Estimates, from a fitted model

# ML-estimated band gap [electronvolts]; ML-estimated characteristic Debye temperature [K]; ML-estimated bulk modulus B [GPa]
Ga1.96Sn0.04O3, 4.95 550 184
Cs0.01V6Cu11O25.99, 1.88 410 66
PdB4S7, 2.23 310 26.2
BaLa2NiIr2O9, 0.33 340 143
KGaBr4 (potassium tetrabromogallate), 4.54 130 11.5
ZnIn2Se2.14Te1.86, 1.60 190 35.3
CaSc4Ti4O15, 3.60 650 192
Ti3Co2O18Se5, 2.52 380 59
Ba2GeTe2S2, 1.71 180 30.3
In1.6Al0.4C3N6, 3.60 350 56
Si2Ru, 0.83 600 199
AgNi0.15Rh0.85S2, 0.76 230 88
Ga0.2Al0.8Sb, 1.42 290 57
CoSbO2Br, 2.63 210 33.8
As2CrO7Sr, 2.66 380 63
Ga2Sn0.04Ge0.96Te3, 0.87 200 31.7
SO, 3.51 210 9.1
P0.9Ge0.1, 1.25 340 27.3
Cu0.88Ga0.815Ge0.068Si0.102S2, 2.39 350 88
Ca6MoAs2P4, 0.91 340 57
CsZn0.34W1.66O6, 3.54 260 63
Bi3In2S7I, 1.56 190 36.1
Pt(NO3)2 (platinous nitrate), 2.43 240 25.3
Sr2CuCl2O1.94S0.06, 2.09 310 63
NdTl2Sb2AsS9, 1.76 190 25.5
Cu1.6Zn1.2125Cd0.0375Sn0.98Se4, 1.08 240 56
Ba0.24Sr2.76B2S6, 3.29 270 38.2
SiGa4C4, 2.01 590 155
CdSe0.01O0.99, 2.40 350 149
Mn2ZnHg3Br4O6, 2.38 170 40.8
Cs2RbInCl6, 4.88 150 16.0
Mn0.14Zn0.86SiN2, 3.94 690 199